Ag2GeS3 [P2_1/c, no. 14] by ML-r2SCAN → hole mass 1.67 mₑ
KYbO2 [R-3m] by ML-r2SCANh → optical dielectric constant 3.28
B0.67Mg0.25Si0.08O1.415 glass by ML-r2SCAN+rVV10 (remark: a learned potential made the glass) → energy of formation ΔE_f -2.67 eV per atom
AuMo3Te3 [P63/m] by ML-r2SCAN → elastic shear modulus 20.2 GPa
HfSe2 [R3m], Ag on Se's site by ML-HSE06 (remark: further charges may be stable) → transition level ε(-/0) measured from the VBM 1.15 eV
Ru2CuAu2 [Cmmm, no. 65], (511) facet by ML-r2SCAN → work function φ 5.05 eV
CsSr2SnS4Cl [P-1, no. 2], at a temperature of 300 K by ML-r2SCAN+rVV10 → lattice thermal conductivity κ_l in the absence of isotopic disorder 0.75 W/m·K
HfBaLaAlOxNy glass (Hf:Ba:La:Al = 32:31:29:8, O:N = 86:14) by ML-r2SCAN+rVV10 (remark: a learned potential made the glass) → gravimetric density 6.58 g/cc
SiAlPbOxNy glass (Si:Al:Pb = 77:13:10, O:N = 70:30) by ML-r2SCAN (remark: a learned potential made the glass) → ε_s 7.12
PtS2 monolayer supported on ZrSiS by ML-r2SCAN+rVV10 with HSE06 band edges (remark: this method failed a lab check) → n-type Schottky barrier height 0.72 eV
In0.125Al0.5625Ga0.3125As0.9375P0.0625/GaAs1−xSbx (x = 0.125) interface, (001) orientation, at the in-plane lattice constant of GaAs by ML-HSE06 + SOC (remark: this method failed a lab check) → valence band lineup (In0.125Al0.5625Ga0.3125As0.9375P0.0625 measured from GaAs0.875Sb0.125) -0.52 eV
rubidium aluminate [Fd-3m, no. 227], Al–O antisite pair, charge: 0 by ML-r2SCAN → ΔE for site exchange of a nearby atom pair 10.79 eV
GaIrS [Pmn2_1, no. 31], (110) facet by ML-r2SCAN → ionization energy 5.06 eV
Ni3S [Pmmn, no. 59] by ML-r2SCAN, quasi-harmonic to first order → mean linear thermal expansion coefficient at 300 K from r2SCAN 15.4 10⁻⁶/K
B29Nb13Si58 glass by ML-r2SCAN (remark: a learned potential made the glass) → energy of formation ΔE_f 0.18 eV per atom
Si0.69B0.31 glass by ML-r2SCAN (remark: a learned potential made the glass) → energy of formation ΔE_f 0.25 eV per atom
Ti8N5 [P-62m] by ML-r2SCAN → ħω_p 2.56 eV
neodymium orthoniobate [I4_1/a, no. 88], at a temperature of 300 K by ML-r2SCAN → lattice thermal conductivity κ_l in the absence of isotopic disorder 4.0 W/m·K
Sn47Zn53 glass by ML-r2SCAN+rVV10 (remark: a learned potential made the glass) → gravimetric density 6.43 g/cc
GaGe3N5 [Pna2_1, no. 33] by ML-r2SCAN → average linear thermal expansivity at T = 300 K 2.9 10⁻⁶/K
dibismuth tritelluride [Pnma, no. 62], (100) facet by ML-r2SCAN+rVV10 → ionization energy 5.16 eV
AlAs0.8125Sb0.1875/GaAs on GaAs0.375P0.625(001) by ML-HSE06 + SOC (remark: this method failed a lab check) → conduction band lineup (GaAs measured from AlAs0.8125Sb0.1875) 0.39 eV
caesium orthovanadate [Pmn2_1, no. 31] by ML-r2SCAN (remark: without LO-TO splitting) → top zone-centre optical mode 842 1/cm
anti-ThCr2Si2-type La2BiO2(101) contact to rhombohedral AgScO2(01-12) by ML-r2SCAN+rVV10 with HSE06 band edges (remark: this method failed a lab check) → n-type Schottky barrier height 0.86 eV
NaLiSi2 [C2/c, no. 15], B_Si by ML-r2SCAN with HSE06 band edges (remark: further charges may be stable) → transition level ε(-/0) measured from the VBM 0.40 eV
Zr6PtIn2 [P-62m, no. 189] by ML-r2SCAN → ħω_p 3.57 eV
NaLiPdSe2 [Cmc2_1, no. 36], at a temperature of 300 K by ML-r2SCAN+rVV10 → lattice thermal conductivity κ_l in the absence of isotopic disorder 2.01 W/m·K
H8Mg37W55 glass (2.728 g/cc) by ML-r2SCAN+rVV10 (remark: a learned potential made the glass) → energy of formation ΔE_f 0.56 eV per atom
Sn0.67Zr0.27Zn0.06O1.94 glass by ML-r2SCAN+rVV10 (remark: a learned potential made the glass) → energy of formation ΔE_f -2.25 eV per atom
In2GeSe [I-42d, no. 122], Ge_Se by ML-r2SCAN with HSE06 band edges (remark: further charges may be stable) → transition level ε(-/0) measured from the VBM 0.25 eV
Ag2Ga2SeS3 [C2, no. 5], Ag vacancy migration, ion charge: 1, path: the easiest by ML-r2SCAN on a learned potential's paths → migration energy barrier 0.45 eV
Pnnm PtO2(100) on Fm-3m GeTe(110) by ML-r2SCAN+rVV10 with HSE06 band edges → valence band lineup (PtO2 measured from GeTe) -1.33 eV